Estimates, from a fitted model

Columns: ML-estimated volume per atom [Å³/atom]; ML-estimated modulus of elasticity [GPa]; ML-estimated Debye temperature [kelvins]
K2SH6SeO10 = 12.27 26.7 290
Cd5P8Mo2F28 = 15.38 34.3 240
Cs3W2Br9 = 33.3 18.6 120
WTl2O6 = 13.19 128 300
V2Al2S2O11 = 12.48 88 450
MnCo = 11.82 230 470
MgCu2Sb2 = 20.0 76 250
Er4Co13C4 (Cmmm, orthorhombic) = 12.16 194 390
SbH5C2O2F6 = 11.39 13.1 200
VMo2O8 = 14.38 67 350
V3H6Ir3S3O14 = 11.60 69 320
CdPbF6 = 15.49 31.1 190
GaSbH4O6 = 8.92 102 470
Nd3RuBr3 = 29.7 47.2 180
SrMn2P2O8 = 12.63 95 440
K0.74Na0.26H9O5 = 8.94 27.8 370